InₓAl₁₋ₓP (x = 0.75)/In₀.₅Al₀.₂₅Ga₀.₂₅P on GaAs(110) by ML-HSE06+SOC (remark: this method failed a lab check) => conduction band offset Ec(In₀.₅Al₀.₂₅Ga₀.₂₅P) − Ec(In₀.₇₅Al₀.₂₅P) 0.12 eV
Ba2Au (space group Pnma) by ML-r²SCAN => estimated bandgap 0.00 eV